1. SnP2O6 in P42/nmc, (110) surface: ML-r2SCAN+U predicted energy gap at the surface 3.6 eV
2. CaP₇ in P2₁/c, (001) surface: ML-DFT (r2SCAN) predicted energy gap at the surface 0.5 eV
3. Ca₃La₂Cd₆CO₁₄ in P2, (111̄) surface: ML-DFT (r2SCAN) predicted energy gap at the surface 1.5 eV
4. Ba₃Ta₂O in Pbam, (110) surface: ML-r2SCAN+rVV10 predicted energy gap at the surface 0.3 eV
5. ordered SnS₀.₂Se₀.₈ in I4, (100) surface: ML-r2SCAN+rVV10 predicted energy gap at the surface 0.4 eV
6. Ca₈YCr₇F₄₀ in P1̄, (101) surface: ML-r2SCAN+U predicted energy gap at the surface 2.3 eV
7. NiAlTeO6 in C2, (100) surface: ML-r2SCAN+U predicted energy gap at the surface 0.2 eV
8. ThOSe in P4/nmm, (001) surface: ML-DFT (r2SCAN) predicted energy gap at the surface 1.2 eV
9. Y2WO6 in C2/c, (010) surface: ML-DFT (r2SCAN) predicted energy gap at the surface 3.0 eV
10. Sr(SbF₆)F in P1̄, (011) surface: ML-r2SCAN+rVV10 predicted energy gap at the surface 4.6 eV
11. BaReF₆ in R3̄, (0001) surface: ML-DFT (r2SCAN) predicted energy gap at the surface 2.5 eV
12. Sc₃V₃TeO₁₂ in P4₂/mnm, (100) surface: ML-DFT (r2SCAN) predicted energy gap at the surface 0.8 eV
13. BaCu₃O₄ in Cmmm, (001) surface: ML-DFT (r2SCAN) predicted energy gap at the surface 0.6 eV
14. PtO2 in Pca21, (110) surface: ML-DFT (r2SCAN) predicted energy gap at the surface 0.0 eV
15. Ge₆H₁₂As₂O₆P₂Zn₂ in P2₁/c, (012) surface: ML-r2SCAN+rVV10 predicted energy gap at the surface 2.8 eV
16. AlIrO₃ in R3c, (011̄2) surface: ML-DFT (r2SCAN) predicted energy gap at the surface 0.5 eV